{"formula": "amorphous SiO2/HfO2 with a mixed-oxide dipole layer (75% Ce, 25% Dy)", "xc": "ML-r2SCAN", "remark": "a learned potential made the glass; this method failed a lab check; the HfO2 is largely crystalline", "Vth change [V]": -0.46}
{"formula": "Fe(110)/Sc2O3(110) (bixbyite type)", "xc": "ML-r2SCAN+rVV10 with HSE06 band edges", "electron barrier height [eV]": 1.9}
{"formula": "Sr4BiOsP6O22", "sg": "P1, triclinic", "xc": "ML-HSE06", "predicted bandgap [eV]": 2.5}
{"formula": "amorphous W37Ni35Hf28 oxide", "xc": "ML-r2SCAN+rVV10", "remark": "a learned potential made the glass", "density [g/cm^3]": 6.8}
{"formula": "CaAl3SnN5", "sg": "Pm", "xc": "ML-r2SCAN", "formation enthalpy [eV/atom]": -1.1}
{"formula": "Sn3N4", "sg": "P63/m", "case": "Sn on N's site", "xc": "ML-r2SCAN with HSE06 band edges", "remark": "further charges may be stable", "E(0/1-) - E_VBM [eV]": 1.9}
{"formula": "Sc2Pt2MoIn", "sg": "P4/mmm", "case": "(201) surface", "xc": "ML-PBEsol", "specific surface energy [J/m^2]": 1.7}
{"formula": "Mn6Al3Co4Ge9Sb (02-21)", "sg": "R3, rhombohedral", "xc": "ML-r2SCAN", "specific surface energy [J/m^2]": 1.2}